Al host with B solute at T = 800 K by ML-DFT (r2SCAN) → free energy of segregation to grain boundaries -0.77 eV
Ti6AlSn [P1] by ML-DFT (r2SCAN) → plasma frequency 1.53 eV
orthorhombic Pt3Y2Si5 [#72], (011) facet by ML-DFT (r2SCAN) → work function 4.22 eV
tantalum niobium lanthanum oxide glass (Ta0.73Nb0.15La0.12O2.38) by ML-r2SCAN+rVV10 (remark: a learned potential made the glass) → density 6.94 g/cm³